# Learned estimates of DFT results for materials that may not exist (not calculations)

R-3m BaGeF₆(01-12)/Pbam Ca₂SnO₄(101) interface by ML-r²SCAN+rVV10 with HSE06 band edges => ΔE_v (BaGeF₆ relative to Ca₂SnO₄) -3.59 eV
amorphous Si70Ba25Al5 oxynitride with 22% N by ML-DFT-r2SCAN (remark: a learned potential made the glass) => zero-frequency dielectric constant 8.5
amorphous Nb82Hf18 oxide by ML-r²SCAN+rVV10 (remark: a learned potential made the glass) => mass density 4.90 g/cm³
IrMgO₃ (space group Cmcm), Mg–Ir antisite pair, charge: 0 by ML-DFT-r2SCAN => energy cost of swapping two nearby atoms 2.29 eV
B₄IrLaOs₂Rh (30-1) surface (space group P2) by ML-DFT-r2SCAN => work function Φ 4.18 eV
AuB₆Na₅O₁₈Sc₄ (space group Cm) by ML-DFT-r2SCAN => estimated VBM–CBM gap 3.30 eV
P6₃/m Si₃N₄(11-20)/P-3c1 Mg₄Nb₂O₉(0001) interface by ML-r²SCAN+rVV10 with HSE06 band edges => ΔE_v (Si₃N₄ relative to Mg₄Nb₂O₉) 1.61 eV
CuFeLi₂O₄ (space group I-4m2) by ML-r²SCAN+U (remark: without LO-TO splitting) => ω_max(Γ) 585 cm⁻¹
CuNbPtS₈Tl₃U₂ (space group P1) by ML-r²SCAN+rVV10 => plasma frequency 0.63 eV
Cl₈Li₆Mg (100) surface (space group P-42m) by ML-r²SCAN+D4 => E_vac − E_VBM 7.66 eV
P-4m2 AlInAs₂(100) [zincblende (110)]/I-42d CuGaS₂(110), lattice match 2 by ML-r²SCAN+rVV10 (remark: this method failed a lab check) => separation work 0.87 J/m^2
ThO₂(111) (fluorite type) covered by Pd(001) by ML-r²SCAN+rVV10 with HSE06 band edges => Φ_Bn 3.06 eV
La4Zn3O9 (space group P21/c) by ML-DFT-r2SCAN => bulk modulus B_0 110 GPa
Y5CuAgBi (space group Fmmm) by ML-DFT-PBEsol => estimated VBM–CBM gap 0.00 eV
amorphous Ge25As20Te33S22 by ML-r²SCAN+rVV10 (remark: a learned potential made the glass) => mass density 4.57 g/cm³
Th (space group R-3m), neutral Th vacancy, Th-rich by ML-r²SCAN+rVV10 => ΔE_f 2.09 eV